the scandium ruthenium silver carbide Sc2RuAgC in P4/mmm, #123 was studied in ML-r²SCAN, where its Im ε_inter at ħω = 3 eV equals 10. HfSc6In2Ni6 intermetallic in P6/mmm, #191 was studied in ML-r²SCAN, where its total density of states (TDOS) at EF equals 0.7 per eV per atom. In0.75Ga0.25As0.875P0.125/In0.5Al0.25Ga0.25As, strained to InP (001) was studied in ML-HSE06 with spin–orbit coupling, where its estimated Eg(first layer) equals 0.6 eV. Within ML-r²SCAN, Nb5W4Cr intermetallic in P4/mmm, #123 is found to have a bare Drude plasma energy of 6.9 eV.